Surrogate-model predictions

1. hexagonal La2O3, Te in place of one O atom next to a Cu interstitial: ML-estimated HSE06 binding energy (positive if they attract) (Te_O(0) + Cu_i(-1) → Te_O–Cu_i(-1)) 0.81 eV
2. anatase TiO2 (I41/amd), Li on the Ti sublattice immediately neighbouring a single Cu interstitial: estimated HSE06 binding energy for Li_Ti(-2) + Cu_i(+2) → Li_Ti–Cu_i(0) 1.35 eV
3. beta-Si3N4, nearest-neighbour pair of the As_N substitutional defect and the C-on-N substitution: estimated HSE06 pair binding energy at total charge +3 0.73 eV
4. zinc-blende CdTe, nearest-neighbor pair of interstitial Co and substitutional Fe on the Cd sublattice: surrogate HSE06 fixed-charge binding energy for Fe_Cd(0) + Co_i(+2) → Fe_Cd–Co_i(+2) 0.2 eV